# A fitted model's guesses for known or invented materials

Within ML-r²SCAN, AgLiS (P4/n) is found to have a static permittivity of 10.3. Pt<sub>2</sub>CaSe<sub>4</sub> (P2<sub>1</sub>/m) was studied in ML-r²SCAN, where its static permittivity equals 19.9.